| Crystal | Method | Barrier height Φ$_{Bn}$ [eV] |
|---|---|---|
| Pt$_{3}$Sn(111) bonded to ZrO$_{2}$(001) (tetragonal zirconia type) | ML-r2SCAN+rVV10 with HSE06 band edges | 1.57 |
| Ag(001) bonded to TiO2-terminated cubic perovskite-structured SrTiO$_{3}$(001) | ML-r2SCAN+rVV10 with HSE06 band edges | 0.20 |